Properties predicted by machine learning for known or invented materials (not simulated directly):

With ML-r²SCAN, we obtain for LaMn3B2 [P6/mmm, #191] an interband contribution to ε_2 at 2 eV of 18.
Calculations on Ni3Zn2Ge [P-3m1, #164] with ML-r²SCAN yield an interband contribution to ε_2 at 2 eV of 10.
Calculations on V2Ti3 [P4/m, #83] with ML-r²SCAN yield an interband contribution to ε_2 at 2 eV of 20.
With ML-r²SCAN, we obtain for ScBZn4 [P6/mmm, #191] an interband contribution to ε_2 at 2 eV of 16.
Calculations on SrMgIn3Ru2Rh2 [C2, #5] with ML-r²SCAN yield an interband contribution to ε_2 at 2 eV of 16.
Calculations on SnBiAs [Cc, #9] with ML-r2SCAN+rVV10 yield an interband contribution to ε_2 at 2 eV of 25.
Calculations on Hf5WC6 [C2/m] with ML-r²SCAN yield an interband contribution to ε_2 at 2 eV of 10.
Calculations on Cr2Rh3 [I4/mmm, #139] with ML-r²SCAN yield an interband contribution to ε_2 at 2 eV of 30.
Calculations on Zr3RhAl2 [P4/mmm] with ML-r²SCAN yield an interband contribution to ε_2 at 2 eV of 24.
Calculations on CaSr2W5 [Cmcm, #63] with ML-r²SCAN yield an interband contribution to ε_2 at 2 eV of 15.
With ML-r²SCAN, we obtain for Al4Ga3Ag8Pt6 [P4/nmm, #129] an interband contribution to ε_2 at 2 eV of 13.
Calculations on Ba2RhZn6Ga [C2/m] with ML-r²SCAN yield an interband contribution to ε_2 at 2 eV of 19.
Calculations on Pd6GeGa [P4/mmm, #123] with ML-r²SCAN yield an interband contribution to ε_2 at 2 eV of 38.
Calculations on Ca2Ta3Nb3Ga2C3 [P4/nmm, #129] with ML-r²SCAN yield an interband contribution to ε_2 at 2 eV of 18.
Calculations on ScV2AgN [P4/mmm, #123] with ML-r²SCAN yield an interband contribution to ε_2 at 2 eV of 20.
Calculations on LaMgPd6 [P4/mmm, #123] with ML-r²SCAN yield an interband contribution to ε_2 at 2 eV of 17.
Calculations on GaGe2Si [I-42d] with ML-r²SCAN yield an interband contribution to ε_2 at 2 eV of 3.3.
With ML-r²SCAN, we obtain for LaPdPb [P-62m] an interband contribution to ε_2 at 2 eV of 19.
Calculations on Mg8Pd2Sn [Cm, #8] with ML-r²SCAN yield an interband contribution to ε_2 at 2 eV of 22.
With ML-r²SCAN, we obtain for Sr2Ca19Ag2Au6 [Cmce, #64] an interband contribution to ε_2 at 2 eV of 6.4.
Calculations on Y2Zr12Sc2FeC16 [F-43m] with ML-r²SCAN yield an interband contribution to ε_2 at 2 eV of 13.
With ML-r²SCAN, we obtain for LaAuGaAl [Amm2, #38] an interband contribution to ε_2 at 2 eV of 25.
With ML-r²SCAN, we obtain for Hf6Sc4Al3Cr3Ni4 [Amm2] an interband contribution to ε_2 at 2 eV of 22.
Calculations on Ca2Ag3InGe4 [P-4m2, #115] with ML-r²SCAN yield an interband contribution to ε_2 at 2 eV of 17.